None of the values below was calculated or measured; each is a machine-learned estimate of what the named method would yield. Some random noise has been added.

Based on ML-estimated r2SCAN, the film-substrate work of separation (including relaxation, with the impurity remaining on the surface where it is more stable) for the interface between Ga(010) and FeB-type TiSi(001) containing F at an areal density of 2.5 nm^-2 (remark: not checked against measurements) is estimated at 1.2 J/m².
Based on ML-estimated HSE06, the complex binding energy (sum of the two neutral formation energies minus that of the neutral pair) for Ti at an interstitial site as a nearest neighbour of the B monovacancy in bulk hexagonal BN is estimated at 9.4 eV.
The segregation energy (dopant energy at the best interface site minus that inside the semiconductor) that ML-estimated r2SCAN assigns to the Al-on-Si substitution at the interface between Nb3Sn and Si(001) (remark: an idealized interface) is about -1.2 eV.
For cubic BN with Be occupying one B site sitting right next to the Ge_B substitutional defect (remark: all defects neutral), the defect-pair binding energy expected from ML-estimated HSE06 is 5.2 eV.
Result for the nearest-neighbour pair of the As monovacancy and an interstitial Cu atom in zinc-blende BAs (remark: all defects neutral), ML-estimated HSE06 level, defect-defect binding energy: 4.4 eV.
With ML-estimated r2SCAN, the dopant segregation energy (best interface site relative to the semiconductor interior, negative if the interface is preferred) for interstitial O at the interface that Si(001) forms with amorphous Ta0.6Si0.4O2.3 (remark: an idealized interface; a learned potential made the glass) is -1.1 eV.
This section concerns the As_Si substitutional defect at the interface of Si(111) with an overlayer of Au (remark: an idealized interface), whose solute segregation energy (energy with the dopant at its preferred interface site less that with it in the semiconductor) in ML-estimated r2SCAN is -0.8 eV.
ML-estimated HSE06 puts the pair stabilization energy (energy saved by combining two neutral defects into a neutral complex) for a complex of the Pt-on-Si substitution and the In_Si substitutional defect at nearest-neighbour separation in silicon at 0.8 eV.
The ML-estimated HSE06 defect-pair binding energy (all species neutral, positive for attraction) for one Cu atom in an interstitial position with Ga occupying one Cd site as its nearest neighbour in CdTe is -0.1 eV.
The ML-estimated HSE06 number for the association energy (energy released on pairing, with all species neutral) of Nb at an interstitial site next to Sc at a site normally held by Ga in zinc-blende GaP is 1.24 eV.
Evaluating the neutral-pair binding energy for As substituting for Ce and one P atom in place of a host O atom side by side in fluorite CeO2 with ML-estimated HSE06 gives 6.30 eV.
For a layer of Sb(0001) on a substrate of Ta2Si(101) (CuAl2 structure) with C at 1/3 monolayer coverage sandwiched between them (remark: this method has passed no lab check, and failed one on pairs that react), we find the ML-estimated r2SCAN+rVV10 relaxed separation work (lower of the values for leaving the impurity on the film or on the substrate) to be 1.47 J/m².
The relaxed separation work (lower of the values for leaving the impurity on the film or on the substrate) that ML-estimated r2SCAN+rVV10 assigns to the Ir(111)/ZrO2(111) (baddeleyite structure) boundary decorated with an amount of N equivalent to 0.12 ML (remark: this method failed a lab check: a work of adhesion's change between two substrates) is about 1.1 J/m2.
What does ML-estimated r2SCAN give for the segregation energy (dopant energy at the best interface site minus that inside the semiconductor) of In at a site normally held by Ge sitting between the Ca5Si3 film and the Ge(111) surface (remark: an idealized interface)? -0.6 eV.
The ML-estimated r2SCAN work of separation for Sr(001) on ZrC(001) (rock salt structure) with 7.7e14 atoms/cm² of O trapped beneath the film (remark: not checked against measurements) is 0.1 J/m2.
For the complex formed when the Pt interstitial joins the vacancy-centred Bi4V cluster in silicon (remark: all defects neutral), the ML-estimated HSE06 stepwise interstitial binding energy is 0.79 eV.
The segregation energy (minimum dopant energy over interface sites minus its energy within the semiconductor) for Al on a host lattice site at the plane of contact between Ta and SiGe(110) (remark: an idealized interface), according to ML-estimated r2SCAN, is about -0.9 eV.
For the interfacial segregation energy for an interstitial B atom at the boundary between Ge(111) and a film of Hf2Ga3 (remark: an idealized interface), the ML-estimated r2SCAN value is -2.96 eV.
